| crystal | space group | system | theory | remark | transition level above valence band (+1/0) [eV] |
|---|---|---|---|---|---|
| Ag2SiSe3 | Cc | Sr on Ag's site | ML-r2SCAN with HSE06 band edges | further charges may be stable | 1.55 |
| Li3Be2ZnAs3 | P3m1 | Li vacancy | ML-HSE06 hybrid DFT | further charges may be stable | 0.01 |
| NaErO2 | C2/c | zirconium dopant on an erbium site | ML-DD-RSH-CAM | further charges may be stable; 4f levels left out | 6.64 |
| LaSeF | P6_3/mmc | chlorine dopant on a selenium site | ML-HSE06 hybrid DFT | further charges may be stable | 2.62 |
| MgMoO4·H2O | P-1 | manganese dopant on a magnesium site | ML-r2SCAN with HSE06 band edges | further charges may be stable | 2.67 |
| GeO2 | Pbcn | hydrogen interstitial defect | ML-r2SCAN with HSE06 band edges | further charges may be stable | 3.97 |
| NaThTaO5 | P4/nmm | thorium vacancy | ML-DD-RSH-CAM | further charges may be stable | 2.28 |
| ordered Cd0.2Zn0.8Se | I-4m2 | selenium-on-cadmium antisite | ML-r2SCAN with HSE06 band edges | further charges may be stable | 0.48 |
| TaSnPWO9 | P2/c | oxygen vacancy | ML-r2SCAN+rVV10 with HSE06 band edges | further charges may be stable | 2.71 |
| Sr6O5Cl2 | R-3m | hydrogen interstitial defect | ML-DD-RSH-CAM | further charges may be stable | 4.83 |
| Sc3AlO6 | P-3m1 | silicon dopant on an aluminum site | ML-DD-RSH-CAM | further charges may be stable | 6.18 |
| GaTaO4 | P2/c | F on O's site | ML-r2SCAN with HSE06 band edges | further charges may be stable | 4.52 |
| ordered Sn0.25Ge0.75O2 | Fddd | neodymium dopant on a tin site | ML-r2SCAN with HSE06 band edges | further charges may be stable; 4f levels left out | 0.47 |
| CuGaTe2 | I-42d | magnesium dopant on a copper site | ML-DD-RSH-CAM | further charges may be stable | 1.59 |
| wurtz-stannite Cu2MgSiS4 | - | nitrogen dopant on a silicon site | ML-r2SCAN with HSE06 band edges | further charges may be stable | 0.78 |
| Sr3W2O9 | C2/c | nitrogen dopant on an oxygen site | ML-HSE06 hybrid DFT | further charges may be stable | 1.81 |